# A fitted model's guesses for real and hypothetical materials

ML-r2SCAN gives Au3 Ba2 Sn4 Zr1 in P-4m2 an elastic constant (C11) of 92 GPa.
ML-r2SCAN gives As8 Cu10 Mn3 Nb2 Y2 in P-6 an interband ε2 (0.5 eV) of 23.9.
ML-r2SCAN predicts that La5Te4 in I4/m (remark: probably metallic, and in good metals electrons carry most of the heat) has a minimum lattice thermal conductivity of 0.365 W/(m K).
ML-r²SCAN+rVV10 predicts that Bi2 Ra1 S1 Sc2 in P4/mmm has a reflectance (dip in reflectance) of 36.1 %.